README: all listed values are machine-learned estimates of what the stated method would give and should not be cited as calculations or measurements. Some random noise has been added.

For the Ni_Si substitutional defect in the first coordination shell of the Cr_Si substitutional defect in Si, the ML-predicted HSE06 binding energy (cost of moving the two defects far apart, all species neutral) is 0.6 eV.
For reference, the ML-predicted r2SCAN segregation energy per dopant atom for an extra Hf atom between lattice sites at the Yb/Si(111) interface (remark: an idealized interface) is -2.0 eV.
The short answer is that the ML-predicted HSE06 pair binding strength (energy by which the neutral pair lies below its separate neutral constituents) for one F atom in an interstitial position as a nearest neighbour of interstitial Ru in C (Fd-3m) is 4.7 eV.
For the neutral-pair binding energy of Sb at a site normally held by Si and a single Cr interstitial side by side in Si, ML-predicted HSE06 yields 0.15 eV.
ML-predicted r2SCAN+rVV10 predicts the relaxed work of adhesion for Bi(0001) on fluorite-type NiSi2(110) with 1.2e15 atoms/cm² of Cl trapped beneath the film (remark: this method has passed no lab check, and failed one on pairs that react) to be 0.7 J/m2.
Question: For Al(111) on Zr-ended ZrB2(0001) (aluminium diboride structure) with C at an areal density of 1.6 nm^-2 trapped beneath the film (remark: not checked against measurements), what is the film-substrate work of separation (including relaxation, with the impurity remaining on the surface where it is more stable) in ML-predicted r2SCAN? Answer: about 3.3 J/m2.
System: Co(0001) on HfO2(111) (baddeleyite structure) with B at an areal density of 2.1 nm^-2 between them (remark: not checked against measurements); functional: ML-predicted r2SCAN; relaxed work of adhesion: 1.6 J/m².
The predicted complex binding energy (sum of the two neutral formation energies minus that of the neutral pair) for Si occupying one Ge site immediately neighbouring Sb at a site normally held by Ge in Ge, using ML-predicted HSE06, is about 0.3 eV.
When the nearest-neighbour configuration of Ag on the Si sublattice and the Cl_Si substitutional defect in Si is treated with ML-predicted HSE06, the binding energy (energy released when two neutral defects form a neutral pair) is 2.7 eV.
Our ML-predicted r2SCAN+rVV10 estimate of the relaxed separation work for the Sn(100)/B-type pentoxide-type Nb2O5(111) stack with 3.0 H atoms per square nanometre between the layers (remark: this method failed a lab check: a work of adhesion's change between two substrates) is 0.3 J/m².
The value we adopt for the ML-predicted HSE06 interstitial detachment energy (cost of moving the added interstitial far from the cluster, all species neutral) of the SeV complex in Ge (Fd-3m) after capturing an extra F atom between lattice sites is 2.0 eV.
ML-predicted r2SCAN puts the segregation energy for the Zn_i defect at the interface between Sc3Si5 (AlB2 type with ordered vacancies) and Si(001) (remark: an idealized interface) at about -2.4 eV.
We consider anatase TiO2 containing Si substituting for O and S at a site normally held by O as nearest neighbours, for which the ML-predicted HSE06 neutral-state binding energy is about -0.19 eV.
The ML-predicted r2SCAN data give the interfacial segregation energy for the Ta_i defect at the Ni2Ga3/Si(110) interface (remark: an idealized interface) as about -2.3 eV.
According to ML-predicted HSE06, the pair dissociation energy (energy needed to split the neutral pair into isolated neutral defects) for a complex of substitutional C on the Ga site and La substituting for Ga at nearest-neighbour separation in GaN equals 1.91 eV.
For the YGe (CrB type)/Si(110) interface with interstitial Sc (remark: an idealized interface), the ML-predicted r2SCAN interfacial dopant segregation energy is -1.8 eV.
Note on C on the Sb sublattice and the O-on-Sb substitution in adjacent positions in the zinc-blende GaSb lattice: neutral-pair binding energy with ML-predicted HSE06 is 1.1 eV.
